amorphous Y16.5Si12.5Al5.5Ta2.2O63.4
functional: ML-DFT (r2SCAN)
remark: a learned potential made the glass
per-atom formation energy: -3.37 eV per atom

amorphous GeAsTe (atomic ratio Ge:As:Te = 40:21:39)
functional: ML-r²SCAN+D3
remark: a learned potential made the glass
per-atom formation energy: 0.08 eV per atom